ML-r2SCAN gives Ba₄La₄Ti₃Al₄Cu in No. 216 a reflectance at a wavelength of 633 nm of 57 %. ML-r2SCAN predicts that Y2Rh3IrV4 in P-4m2 has a reflectance at a wavelength of 633 nm of 57 %. ML-r2SCAN gives ZrCu₂ in No. 139 a reflectance at a wavelength of 633 nm of 55 %. ML-r2SCAN predicts that Sc₅GeSb in No. 47 has a reflectance at a wavelength of 633 nm of 46 %. ML-r2SCAN gives LiZr₆P₆Pd₂ in No. 11 a reflectance at a wavelength of 633 nm of 47 %. ML-r2SCAN gives NbYGa in No. 38 a reflectance at a wavelength of 633 nm of 54 %. ML-r2SCAN gives SrCoInGe2 in I-4m2 a reflectance at a wavelength of 633 nm of 50 %. ML-r2SCAN gives Ni₂RhGa in No. 47 a reflectance at a wavelength of 633 nm of 63 %. ML-r2SCAN gives Ti₂IrMn in No. 216 a reflectance at a wavelength of 633 nm of 62 %. ML-r2SCAN predicts that Sc₂Pd in No. 139 has a reflectance at a wavelength of 633 nm of 55 %. ML-r2SCAN predicts that YMg₇Cu₅ in No. 44 has a reflectance at a wavelength of 633 nm of 75 %. ML-r2SCAN+rVV10 predicts that YMgBi₂ in No. 129 has a reflectance at a wavelength of 633 nm of 50 %. ML-r2SCAN predicts that Ca₂Au₅Ni₂ in No. 123 has a reflectance at a wavelength of 633 nm of 60 %. ML-r2SCAN gives Hf6AgAs2 in P-62m a reflectance at a wavelength of 633 nm of 55 %. ML-r2SCAN gives La₄Ni₃Pt in No. 25 a reflectance at a wavelength of 633 nm of 55 %. ML-r2SCAN gives D03 LaMg₃ a reflectance at a wavelength of 633 nm of 60 %. ML-r2SCAN predicts that Zr₃Nb₁₄Ga₅Ir₃Rh₃ in No. 15 has a reflectance at a wavelength of 633 nm of 60 %. ML-r2SCAN predicts that NiIr₂Ga₃ in No. 123 has a reflectance at a wavelength of 633 nm of 51 %. ML-r2SCAN gives La2IrZn2 in C2/m a reflectance at a wavelength of 633 nm of 54 %. ML-r2SCAN predicts that NaYCu₂As₂ in No. 164 has a reflectance at a wavelength of 633 nm of 47 %. ML-r2SCAN gives Sr3Cd2Ga3Sb2Rh in P3 a reflectance at a wavelength of 633 nm of 48 %. ML-r2SCAN predicts that Mg₃Y₂Al₃ in No. 63 has a reflectance at a wavelength of 633 nm of 61 %. ML-r2SCAN gives TiHgSi2 in Pnma a reflectance at a wavelength of 633 nm of 54 %. ML-r2SCAN predicts that La₁₂InAl₃ in No. 191 has a reflectance at a wavelength of 633 nm of 68 %.